Estimated by a model fitted to DFT

Calculations on the complex formed by a gallium interstitial and substitutional scandium on the gallium site in β-Ga2O3 with estimated HSE (remark: shallow levels aren't counted) yield an ε(3+/+) − Ev of 3.64 eV.
Calculations on vacancy-mediated phosphorus diffusion on the oxygen sublattice in θ-Al2O3 (-1 charge state) with ML-predicted HSE yield a migration barrier of 4.44 eV.
Calculations on the complex formed by the nitrogen interstitial and the copper interstitial in monoclinic HfO2 in P21/c, no. 14 with ML-HSE yield a complex binding energy (Fermi level at the conduction band minimum, > 0 is attractive) of 0.13 eV.
Calculations on Zn_{i} diffusion in 4H-SiC (+1 charge state) with estimated r²SCAN yield a migration barrier of 1.17 eV.
Calculations on Bi on Ge's site next to Mg on Ge's site in diamond-cubic Ge in Fd-3m with estimated HSE yield a complex binding energy (Fermi level at the valence band maximum, > 0 is attractive) of 0.83 eV.
With surrogate HSE, we obtain for the complex formed by zinc at a substitutional site and potassium at a substitutional site in diamond cubic Si a complex binding energy (K_{Si}⁰ + Zn_{Si}⁻ -> (K_{Si}–Zn_{Si})⁻, > 0 is attractive) of 2.1 eV.
Calculations on the complex formed by substitutional calcium on the silicon site and substitutional beryllium on the silicon site in low quartz (SiO2) with estimated HSE (remark: shallow levels aren't counted) yield an ε(2-/3-) − Ev of 4.77 eV.
Calculations on Sc on Al's site next to interstitial Fe in wurtzite AlN in P63mc with estimated HSE (remark: shallow levels aren't counted) yield an ε(3+/2+) − Ev of 0.23 eV.
With ML-HSE, we obtain for Li on Zr's site next to Ti on Zr's site in monoclinic ZrO2 in P21/c (remark: shallow levels aren't counted) an ε(+/0) − Ev of 0.72 eV.
With ML-estimated HSE, we obtain for the complex formed by substitutional rhenium on the gallium site and substitutional boron on the gallium site in cubic GaAs a complex binding energy (Fermi level in the middle of the gap, > 0 is attractive) of 0.02 eV.